compound, theory, remark, electron barrier height [eV]
LaPd3 on InAs(001), ML-r2SCAN with HSE06 band edges, this method failed a lab check, -0.5